Surrogate-model predictions for real and hypothetical materials (not calculations).

At the ML-r2SCAN+rVV10 level, Mg5In4Cr4Se17 in I-4 shows a shear modulus G of 16.3 GPa.
At the ML-r²SCAN level, O3RbSb in P4mm, No. 99 (temperature: 300) shows an isotropic average of the lattice thermal conductivity tensor at 300 K without isotopic disorder (phonon Boltzmann equation, r2SCAN meta-GGA) of 5.5 W/m-K.
At the ML-r2SCAN+rVV10 with HSE06 band edges level, I41md NbP(001)/I4/m Ba2CaWO6(001) (remark: this method failed a lab check) shows an n-type Schottky barrier height of 0.50 eV.
At the ML-r²SCAN level, amorphous 70.1GeO2·29.9Al2O3 (remark: a learned potential made the glass) shows an energy of formation (E_form) of -2.53 eV/atom.
According to ML-r2SCAN+rVV10, the Pbcn AlTaO4(010)/P42/mnm SnO2(100) interface (remark: this method failed a lab check) has an ideal work of separation of 1.08 J/m².
At the ML-r²SCAN level, the (001) surface of Zr3ScCuGe4Pt2 in Cmmm shows a workfunction of 4.27 eV.
At the ML-r²SCAN level, BaBi2S4 (barium bismuth sulfide) in C2/c, No. 15 shows a r2SCAN-calculated ε_inf of 7.06.
At the ML-r²SCAN level, the (112) O7SSc2Sr3Ti surface in P4/mmm, No. 123 (from the bulk band edges) shows an ionization energy of 3.71 eV.
According to ML-r2SCAN+rVV10 with HSE06 band edges, the Ca(001)/LaAlO3(10−14) interface has an n-type Schottky barrier height of 0.62 eV.
At the ML-r2SCAN+rVV10 level, amorphous Si62Sc38 oxynitride with 55% N (remark: a learned potential made the glass) shows a formation energy relative to the pure elements of -2.19 eV/atom.
At the ML-r2SCAN+D3 level, a-Ge34Si20Te39Se7 (remark: a learned potential made the glass) shows an energy of formation (E_form) of 0.05 eV/atom.
At the ML-r2SCAN+rVV10 level, a-Ge26Sb5Te41Se28 (remark: a learned potential made the glass) shows a material density of 5.03 g/cm³.
At the ML-r2SCAN and r2SCAN+rVV10 level, ordered SrTe0.5S0.5 in R-3m, No. 166 shows a low-frequency dielectric constant of 10.7.
According to ML-PBEsol + spin-orbit coupling, SrAu in Pnma has a ρ(300 K) of 27.4 uOhm cm.
According to ML-r²SCAN, amorphous Sr58Hf25La17 oxide (remark: a learned potential made the glass) has a low-frequency dielectric constant of 16.3.
According to ML-r2SCAN+rVV10, the Aem2 Ta3S2(010)/Pbca HfO2(001) interface, lattice match 2 (remark: this method failed a lab check) has an ideal work of separation of 0.45 J/m².
At the ML-HSEsol level, Nd3AlS6 (neodymium aluminum sulfide) in Cmc21, No. 36 shows an electronic contribution to the dielectric constant of 5.52.
At the ML-r²SCAN level, the (201) surface of CoTiGe in Pnma shows a workfunction of 4.17 eV.
According to ML-r²SCAN, BiCaKO6Ta in F-43m, No. 216 has a bulk modulus B0 of 152 GPa.
At the ML-HSE06 level, the (0001) surface of C32H40N2O4 in R3 (from the bulk band edges) shows an ionization energy of 5.35 eV.
At the ML-r²SCAN level, the (010) surface of Bi2(SN3)2(SN4) in C2/c shows an ionization energy of 6.54 eV.
At the ML-r²SCAN level, the (110) filled skutterudite BaFe4P12 surface shows a surface energy γ of 1.32 J/m².
At the ML-r2SCAN+rVV10 level, CH5FO4SbSc in P212121, No. 19 (remark: without LO-TO splitting) shows a top zone-centre optical mode of 3741 cm-1.
At the ML-r2SCAN with HSE06's shift level, amorphous 25.8Ta2O5·44ZrO2·16.4SiO2·13.8HfO2 (remark: a learned potential made the glass; this method failed a lab check) shows an estimated band gap energy by the Tauc method of 4.91 eV.